Values estimated by a neural network for real and hypothetical materials (not calculations).

Formula & Space group & System & Theory & Remark & Result \\
\hline
layered perovskite Sr$_{2}$Nb$_{2}$O$_{7}$ & Cmc2$_{1}$ & 300 K & ML-r²SCAN & - & monoisotopic lattice thermal conductivity 2.44 W/m·K \\
C7H7BN2O & P21/c & - & ML-r²SCAN & - & modulus of elasticity in shear 5.8 GPa \\
monoclinic SrSm$_{2}$BeO$_{5}$ & P2$_{1}$/c & - & ML-r²SCAN & - & ε$_{∞}$ 4.09 \\
tetragonal Ba$_{4}$Mn$_{2}$HfO$_{8}$(001) slab & I$\bar{4}$m2 & - & an ML model of the study of adsorption in HSE06 (starting from r²SCAN's structures) & - & E$_{ads}$ of OH (HSE06) -0.12 eV \\
tetragonal ordered Al$_{0.375}$In$_{0.125}$Ga$_{0.5}$AgSe$_{2}$ & I$\bar{4}$2m & - & ML-r²SCAN+rVV10 & - & m$_{h}$ 1.02 m0 \\
non-crystalline 43.3TiO$_{2}$-39.8SiO$_{2}$-17Ta$_{2}$O$_{5}$ (mol%) & - & - & ML-r²SCAN & a learned potential made the glass & energy of formation per atom -2.92 eV atom⁻¹ \\
Sc5Li4Ag & P-62m & neutral Ag vacancy, Ag-rich & ML-r²SCAN & - & defect formation energy 1.36 eV \\
orthorhombic Ir$_{5}$Cu(151) slab & Cmmm & - & ML-r²SCAN & - & work function Φ 5.25 eV \\